Machine-learning estimates, not calculations

| formula | system | method | result |
|---|---|---|---|
| zinc-blende GaSb | Na on the Ga sublattice and substitutional Y on the Ga site side by side | ML-estimated HSE06 | binding energy (positive if they attract) (Na_Ga(-1) + Y_Ga(0) → Na_Ga–Y_Ga(-1)) 0.09 eV |
| alpha-quartz SiO2 | Na_Si substitutional defect next to one O atom in an interstitial position | ML-estimated HSE06 | pair binding energy (Na_Si(-3) + O_i(-1) → Na_Si–O_i(-4)) -1.42 eV |
| 2H-WS2 | As_W-Lu_W pair | surrogate HSE06 | binding energy (positive if they attract) (As_W(0) + Lu_W(-1) → As_W–Lu_W(-1)) 0.21 eV |
| diamond cubic Si | Ag on Si's site next to Ru on Si's site | ML-estimated HSE06 | binding energy of the -1 complex 1.91 eV |
| wurtzite AlN | vacant N site paired with interstitial Cl | ML-estimated HSE06 | association energy for v_N(+1) + Cl_i(+1) → v_N–Cl_i(+2) 1.12 eV |
| β-Ga2O3 | Li_Ga-V_Ga pair | ML-HSE06 | binding energy of the complex formed via Li_Ga(0) + v_Ga(+1) → Li_Ga–v_Ga(+1) 1.32 eV |
| monoclinic HfO2 | W_Hf substitutional defect as a nearest neighbour of Ti on the Hf sublattice | surrogate HSE06 | binding energy of the neutral pair 0.12 eV |
| cubic BN | La occupying one B site adjacent to the O-on-N substitution | estimated HSE06 | binding energy for E_F pinned at the conduction band's bottom 2.62 eV |